ML estimates for real and hypothetical materials (not calculations)

wolframite NiWO₄(010)
functional: ML-r2SCAN
surface energy per unit area: 0.7 J/m²

LiLu₂AgO₄ (P2/m)
functional: ML-r2SCAN+rVV10
CBM effective mass: 0.7 m0

TiAl (101)/fluorite-structured CdF₂ (111) stack
functional: ML-r2SCAN+rVV10 with HSE06 band edges
electron Schottky barrier: 0.1 eV

ZrMo₂O₈ (Pccn)
functional: ML-r2SCAN, quasi-harmonic to first order
direction-averaged linear expansion coefficient αL(300 K) computed with the r2SCAN functional: 4 10⁻⁶/K